Surrogate-model predictions

When cubic lanthanum dihydride (111) covered by B2 ErMg(111) is calculated with ML-r2SCAN+rVV10, the work of separation (WoS) is 1.5 J m⁻².
When CsCl-type TmTl(100) covered by fcc lead(100) is calculated with ML-r2SCAN+rVV10, the work of separation (WoS) is 1.86 J m⁻².
When Fd-3m LiZn(111) on I4/mmm NbGa3(112) is calculated with ML-r2SCAN+rVV10, the work of separation (WoS) is 1.76 J m⁻².
When cubic indium phosphide (111)B covered by B2 VTc(110) is calculated with ML-r2SCAN+rVV10 (remark: this method failed a lab check: work of separation), the work of separation (WoS) is 3.23 J m⁻².
We ran ML-r2SCAN+rVV10 on cubic iron(110) covered by cubic scandium arsenide (100) and found that its work of separation (WoS) is 2.51 J m⁻².
We ran ML-r2SCAN+rVV10 on cubic gallium phosphide (110) covered by cubic rhodium silicide (110) (remark: this method failed a lab check: work of separation) and found that its work of separation (WoS) is 1.39 J m⁻².
We ran ML-r2SCAN+rVV10 on tetragonal copper aluminum diselenide (101) covered by cubic LaMg2(111) (remark: this method failed a lab check: work of separation) and found that its work of separation (WoS) is 1.61 J m⁻².
When CuZn(110)/calcium zirconate (001) is calculated with ML-r2SCAN+rVV10 (remark: this method failed a lab check: a work of adhesion's change between two substrates), the interfacial cleavage energy is 0.99 J m⁻².